Estimates from a network trained on simulations for real and hypothetical materials (not calculations).

ML-RPBE predicts that the (11-20) face of Ba1 Ge1 O6 Te1 in P312 has an adsorption energy of O by RPBE of 2.57 eV.

ML-r2SCAN predicts that the (001) face of Ga1 Nb7 in I4/mmm has an adsorption energy of H by r2SCAN of -0.95 eV.

an ML model of the study of adsorption in HSE06 (starting from r2SCAN's structures) gives the (102) face of ordered Zn0.25Mg0.75Te in I-42m an adsorption energy of NH3 by HSE06 of -1.09 eV.

ML-r2SCAN gives the (11-20) face of As5 Ge2 Sn1 V2 Zr2 in R-3m an adsorption energy of H by r2SCAN of -0.43 eV.

an ML model of the study of adsorption in HSE06 (starting from r2SCAN+rVV10's structures) predicts that the (10-10) surface of TaC in P-6m2 has an adsorption energy of CO by HSE06 of -2.24 eV.

ML-r2SCAN predicts that the (010) face of Ga2 Ge1 Tc1 in Cmce has an adsorption energy of CO by r2SCAN of -1.12 eV.

ML-RPBE gives the (001) face of Pb1 Sn4 Te5 in I4/mmm an adsorption energy of H by RPBE of 1.11 eV.

ML-RPBE predicts that the (111) face of Ir7 La1 in Fm-3m has an adsorption energy of OH by RPBE of -0.10 eV.

ML-RPBE predicts that the (321) face of Ga2 Pd6 Sr3 in Im-3m has an adsorption energy of CO by RPBE of -1.24 eV.

ML-RPBE gives the (131) surface of SrCoMnN2 in C2/m an adsorption energy of OH by RPBE of -0.87 eV.

ML-BEEF-vdW, on RPBE's structures predicts that the (10-10) face of Cu3 Ru3 V2 in R32 has an adsorption energy of OH by BEEF-vdW of -1.22 eV.

ML-BEEF-vdW, on RPBE's structures gives the (110) face of Fe2 Sr1 V1 in Fm-3m an adsorption energy of N by BEEF-vdW of -1.61 eV.

ML-RPBE predicts that the (102) face of Ir1 Ru5 W2 in Amm2 has an adsorption energy of H by RPBE of -0.63 eV.

an ML model of the study of adsorption in HSE06+D4 (starting from r2SCAN's structures) gives the (100) surface of Ni2Si3Ge in Fd-3m an adsorption energy of OH by HSE06+D4 of -0.91 eV.

an ML model of the study of adsorption in HSE06 (starting from r2SCAN's structures) gives the (010) face of B3 Cr1 Mg2 O9 in C2/c an adsorption energy of OH by HSE06 of 1.49 eV.

ML-r2SCAN predicts that the (131) face of B6 Bi5 in Cmmm has an adsorption energy of F by r2SCAN of -1.16 eV.

an ML model of the study of adsorption in HSE06 (starting from r2SCAN's structures) predicts that the (0001) face of Fe1 N3 Ni2 in P6_3/mmc has an adsorption energy of CO by HSE06 of -1.12 eV.

an ML model of the study of adsorption in HSE06+D4 (starting from r2SCAN's structures) predicts that the (10-11) face of Hg2 Nd1 in P6/mmm has an adsorption energy of H by HSE06+D4 of -0.30 eV.

an ML model of the study of adsorption in HSE06+D4 (starting from r2SCAN's structures) predicts that the (110) face of Ba2 N3 P1 in Cmc2_1 has an adsorption energy of S by HSE06+D4 of -1.52 eV.

an ML model of the study of adsorption in HSE06 (starting from r2SCAN's structures) gives the (100) face of Pt1 Sr3 in F-43m an adsorption energy of H by HSE06 of -0.61 eV.

an ML model of the study of adsorption in HSE06+D4 (starting from r2SCAN+rVV10's structures) predicts that the (11-1) face of Be1 Gd2 Ir2 in C2/c has an adsorption energy of CO by HSE06+D4 of -2.59 eV.

an ML model of the study of adsorption in HSE06+D4 (starting from r2SCAN's structures) predicts that the (11-20) face of Mg1 Rh1 Sr1 Zn1 in R3m has an adsorption energy of CO by HSE06+D4 of -2.10 eV.

ML-RPBE gives the (010) surface of Ba3BiIr4O15 in C2/c an adsorption energy of Cl by RPBE of -0.42 eV.

ML-r2SCAN predicts that the (100) face of Ag1 As7 Ir7 Zr7 in Pnma has an adsorption energy of N by r2SCAN of -0.89 eV.